Neural-network predictions for real and hypothetical materials (not first-principles results):

compound, symmetry, system, theory, remark, result
amorphous tantalum yttrium oxide (Y/(Ta+Y) = 0.16), -, -, ML-r2SCAN, a learned potential made the glass, predicted Eg (with band tails) 3.6 eV
SrNiBe4N4, P4cc, -, ML-HSE06, -, predicted VBM–CBM gap 2.0 eV
TaCuAg2S4, P-42m, -, ML-HSE06, without LO-TO splitting, top zone-centre optical mode 407 cm⁻¹
scandium, Im-3m, dilute-limit Ge incorporation, ML-r2SCAN, -, dissolution energy from the elemental solute -1.6 eV
AlZn2O5, Pnnm, (110) face, ML-r2SCAN, -, IP 6.1 eV
ZnMgS2, P-4m2, -, ML-r²SCAN+rVV10, -, ε(0) 7
Ti3Sb/InP (001) contact, -, -, ML-r2SCAN, -, specific interface energy γi -0.6 J m⁻²
SrIrSn2Ge, I4mm, -, ML-r2SCAN, -, ωp 3.9 eV